Approximate values: calculated results with some random noise added.

For the complex formed by a P-on-Si substitution and a vanadium-on-Si substitution in 4H-SiC, the binding energy (positive if they attract) (between neutral defects) expected from approximate hybrid DFT (HSE06) is about 1.92 eV.
Approximate hybrid DFT (HSE06) predicts the binding energy (positive if they attract) (between neutral defects) for the F-N pair (F_{O}–N_{O}) in ferroelectric orthorhombic HfO2 to be 4.31 eV.
Based on approximate hybrid DFT (HSE06), the binding energy (positive if they attract) (between neutral defects) for the Na-vacancy pair (Na_{Sn}–V_{O}) in tetragonal SnO is estimated at 0.1 eV.
The approximate hybrid DFT (HSE06) result for the binding energy (positive if they attract) (between neutral defects) of the Mg-Sn pair (Mg_{C}–Sn_{C}) in cubic diamond (C) is 5.5 eV.
Turning to the Ge-Zn pair (Ge_{Al}–Zn_{Al}) in α-Al2O3, the approximate hybrid DFT (HSE06) binding energy (positive if they attract) (between neutral defects) amounts to 5.5 eV.
As for the C-Si pair (C_{O}–Si_{In}) in bixbyite In2O3 (Ia-3, no. 206) (remark: C_O–Si_In(+3) has rearranged away from the named sites), the binding energy (positive if they attract) (between neutral defects) with approximate hybrid DFT (HSE06) comes out at about 1.09 eV.
Estimated binding energy (positive if they attract) (between neutral defects) for the Si-Si pair (Si_{As}–Si_{As}) in c-BAs (approximate hybrid DFT (HSE06)): about 0.06 eV.
The predicted binding energy (positive if they attract) (between neutral defects) for the Be-S pair (Be_{Si}–S_{C}) in 4H-SiC (P63mc, no. 186), using approximate hybrid DFT (HSE06), is about 8.02 eV.
For S on O's site next to a vacancy of O in β-Ga2O3 (C2/m), we find the approximate hybrid DFT (HSE06) binding energy (positive if they attract) (between neutral defects) to be about 0.03 eV.
For the binding energy (positive if they attract) (between neutral defects) of the Si-Si pair (Si_{Zr}–Si_{Zr}) in m-ZrO2, approximate hybrid DFT (HSE06) yields about 1.4 eV.
Result for the P-F pair (P_{Si}–F_{i}) in 4H-SiC, approximate hybrid DFT (HSE06) level, binding energy (positive if they attract) (between neutral defects): about 3.48 eV.
In the approximate hybrid DFT (HSE06) description of the Ga-Ti pair (Ga_{Al}–Ti_{Al}) in 2H-AlN, the binding energy (positive if they attract) (between neutral defects) is about 0.18 eV.
Approximate hybrid DFT (HSE06) puts the binding energy (positive if they attract) (between neutral defects) for the La-Nb pair (La_{Zr}–Nb_{Zr}) in baddeleyite (ZrO2) at about 3.11 eV.
For the Be-Mg pair (Be_{Ga}–Mg_{Ga}) in monoclinic Ga2O3, approximate hybrid DFT (HSE06) gives the binding energy (positive if they attract) (between neutral defects) as about 0.9 eV.
